Learned estimates of DFT results for known or invented materials (not simulated directly)

compound & symmetry & system & theory & remark & result \\
\hline
PdCr9In2 & P4/mmm & - & ML-DFT (r2SCAN) & - & R(550 nm) 48.3 % \\
ZnPtF6 & R-3 & O on F's site, in the growth that favours it most & ML-r²SCAN with HSE06 band edges & further charges may be stable & defect formation energy at the valence band maximum (q = 0) 1.53 eV \\
orthorhombic BaTiO3(100)/Zn2SnO4(010) [spinel (110)] heterojunction, fit 2 & - & - & ML-r²SCAN+rVV10 with HSE06 band edges & - & conduction-band edge of the film above that of the substrate 0.53 eV \\
P6/mmm ThNi2(0001) on Fm-3m Rh(111) & - & - & ML-r²SCAN+rVV10 & - & interfacial contact potential -0.43 eV \\
TiRuRhSn intermetallic & F-43m & - & ML-DFT (r2SCAN) & - & Fermi-level DOS including spin-orbit effects 0.557 per eV per atom \\
Rh5PtIn6 intermetallic & Pmmm & - & ML-r²SCAN+rVV10 & - & density of states at the Fermi level 0.331 per eV per atom \\
AgGaSe2 (silver gallium selenide) & P42/mcm & vacant selenium site & ML-r²SCAN with HSE06 band edges & further charges may be stable & (0/−) charge transition level below the CBM 0.19 eV \\
Nb3In2Si4 (niobium indium silicide) & C2/m & - & ML-DFT (r2SCAN) & - & ε2^inter(3 eV) 20.7 \\
KYSiS4 & P21 & at 300 K & ML-r²SCAN+rVV10 & - & κ_lat 1.08 W m-1 K-1 \\
TiTaSbO6 & P-1 & - & ML-DFT (r2SCAN) & - & vibrational contribution to the free energy at 600 K -48 meV/atom \\
Ca3Pd2Cu intermetallic & Cmmm & - & ML-DFT (r2SCAN) & - & C33 83 GPa \\
SrLa2O4 & C2/m & - & ML-DFT (r2SCAN) & - & longitudinal wave speed cL 4.96 km/s \\
PuS2Br2 & C2/m & - & ML-r²SCAN+rVV10 & - & average volume per atom 29.0 A^3/atom \\
C11H9ClSn4O4 & P-1 & - & ML-r²SCAN+rVV10 shifted to the HSE06 gap & - & direct-transition absorption onset at α = 10 × 10⁴ cm⁻¹ 3.73 eV \\
amorphous 63Ta2O5-18.5BaO-13.4SiO2-5La2O3 (mol%) & - & - & ML-r²SCAN with HSE06's shift & a learned potential made the glass; this method failed a lab check & refractive index n at λ = 633 nm 2.008 \\
Sr2GaGe2 & C2/m & - & ML-DFT (r2SCAN) & - & ħω_p (intraband, unscreened) 2.20 eV \\